## hexagonal GaCsTe2 (P6_3mc), (10-12) surface plane
ML-r2SCAN+rVV10 results
ionization energy: 4.33 eV

## amorphous In67P16S11Sn6 oxide
ML-DFT-r2SCAN results
remark: a learned potential made the glass
static relative permittivity ε_r: 12.5

## tetragonal AuIrSr4 (P4/mmm)
ML-DFT-r2SCAN results
plasma frequency ω_p: 2.20 eV

## Co (0001)/Ti-terminated PbTiO3 (100) (tetragonal perovskite type) stack
ML-r2SCAN+rVV10 with HSE06 band edges results
electron injection barrier: 0.80 eV

## a-Ga0.16Si0.29Te0.11Se0.44
ML-r2SCAN+rVV10 results
remark: a learned potential made the glass
density: 3.97 g/cc

## hexagonal Bi5InTi3 (P6/mmm), (20-21) surface plane
ML-r2SCAN+rVV10 results
work function: 4.13 eV

## BaCa6P4O17 (R-3m)
ML-DFT-HSE06 results
ε_∞: 2.89

## Ba6NiPd (P-31c)
ML-DFT-r2SCAN results
formation energy per atom: -0.14 eV atom⁻¹

## PbFCl-type LaSF (101) deposited on rhombohedral AlF3 (10-14)
ML-r2SCAN+rVV10 with HSE06 band edges results
barrier height for holes going from the film to the substrate: 4.81 eV

## GaCu3SiGe3Pt8 (Fmmm), Ge migration by the vacancy mechanism, path: the easiest
ML-r2SCAN on a learned potential's paths results
diffusion energy barrier: 1.55 eV

## orthorhombic CoPdSc (Pnma), (0 0 1) surface plane
ML-DFT-r2SCAN results
work function: 3.81 eV

## film of CsCl-type YbIn (110) on fcc Cu (110)
ML-r2SCAN+rVV10 results
remark: this method failed a lab check
separation work: 2.59 J/m²

## film of cubic V3Sn (100) on hexagonal WC (10-10)
ML-r2SCAN+rVV10 results
remark: this method failed a lab check
separation work: 4.99 J/m²

## crystalline V3TaN4 on amorphous Al2O3 with 4.5 O/nm² between them
ML-DFT-r2SCAN results
remark: a learned potential made the glass
work of separation W_sep without relaxation: 3.02 J/m²

## monoclinic Al5Ba6Cu4LiS16 (P2)
ML-DFT-r2SCAN results
estimated electronic band gap: 2.20 eV

## Fe0.59Ga0.15P0.26 metallic glass
ML-DFT-r2SCAN results
remark: a learned potential made the glass
density: 6.90 g/cc